formula  space group  case  theory  result
C<sub>17</sub>H<sub>9</sub>Cl<sub>2</sub>NO<sub>3</sub>Pb (100) surface  P-1, triclinic  from the bulk band edges  ML-r²SCAN+rVV10  ionization potential 6.23 eV
PtAlCrSe<sub>4</sub>  P-4m2, tetragonal  -  ML-DFT-r2SCAN  bulk modulus 76 GPa